Output of a DFT surrogate for known or invented materials (not calculations):

ML-r2SCAN+rVV10 shifted to the HSE06 gap gives C₁₀H₁₂Br₂N₂Si (No. 15) an Abbe no. of 24.7.